Crystal & Symmetry & Theory & Static permittivity \\
\hline
TlAuSe$_3$ & C2/c & ML-r²SCAN and r²SCAN+rVV10 & 22 \\